Surrogate-model predictions

crystal & method & remark & work of separation [J m⁻²] \\
\hline
Mo$_{3}$Si(110)/Ti$_{2}$O(10-10) & ML-estimated r2SCAN+rVV10 & - & 4.89 \\
Pt(001) in contact with Nb$_{2}$C(01−11) (anti-CdI2 structure) & ML-estimated r2SCAN+rVV10 & this method has passed no lab check, and failed one on pairs that react & 4.9 \\
Co(0001) in contact with YVO$_{4}$(110) (zircon structure) & ML-estimated r2SCAN+rVV10 & this method failed a lab check: a work of adhesion's change between two substrates & 1.15 \\
MgPd(110)/Dy(0001) & ML-estimated r2SCAN+rVV10 & - & 2.46 \\
Ca(001) in contact with V-terminated SrVO$_{3}$(001) (cubic perovskite structure) & ML-estimated r2SCAN+rVV10 & this method has passed no lab check, and failed one on pairs that react & 2.35 \\
Pnma SnSe(100) on Fm-3m ZrO2(111) & ML-estimated r2SCAN+rVV10 & - & 0.4 \\
F-43m AlP(110) on Immm Sr2PdO3(001) & ML-estimated r2SCAN+rVV10 & - & 0.99 \\
NiSb$_{2}$(010)/Ta$_{2}$Si(101) & ML-estimated r2SCAN+rVV10 & - & 2.22 \\
fcc Co(110)/MgCu$_{2}$(111) & ML-estimated r2SCAN+rVV10 & - & 3.16 \\
Pm-3m LuMg(100) on F-43m BN(100) & ML-estimated r2SCAN+rVV10 & this method failed a lab check: work of separation & 5.15 \\
LaSb(100)/LaOCl(001) & ML-estimated r2SCAN+rVV10 & this method failed a lab check: work of separation & 0.29 \\
NbC(100)/LaH$_{2}$(110) & ML-estimated r2SCAN+rVV10 & - & 1.41 \\
Fm-3m TbTe(100) on Cmcm FeAl6(100) & ML-estimated r2SCAN+rVV10 & - & 1.08 \\
ScAl$_{3}$(100)/TiAl$_{3}$(001) & ML-estimated r2SCAN+rVV10 & - & 3.03 \\
ThRh$_{3}$(111)/Ti$_{3}$B$_{4}$(001) & ML-estimated r2SCAN+rVV10 & - & 3.95 \\
I-42d ZnSnAs2(110) on I4/mcm SrS2(112) & ML-estimated r2SCAN+rVV10 & - & 0.88 \\
I4/m Nb4N5(100) on Im-3m Nb(110) & ML-estimated r2SCAN+rVV10 & - & 3.51 \\
Au(111)/LuMg(111) & ML-estimated r2SCAN+rVV10 & - & 3.62 \\
P4mm BaTiO3(100) on Pnnm In4Se3(010) & ML-estimated r2SCAN+rVV10 & - & 0.48 \\
tetragonal YSi$_{2}$(001)/RbHoSe$_{2}$(11-20) & ML-estimated r2SCAN+rVV10 & this method failed a lab check: work of separation & 0.73 \\
α-W(100)/trigonal GeO$_{2}$(10-11) & ML-estimated r2SCAN+rVV10 & this method failed a lab check: work of separation & 3.4 \\
ScAl$_{3}$(100)/RuAs$_{2}$(101) & ML-estimated r2SCAN+rVV10 & this method failed a lab check: work of separation & 2.64 \\
NbP(101)/NdTe(100) & ML-estimated r2SCAN+rVV10 & - & 2.02 \\
cubic ZrO$_{2}$(111)/Ba$_{4}$Ta$_{2}$O$_{9}$(0001) & ML-estimated r2SCAN+rVV10 & - & 0.4 \\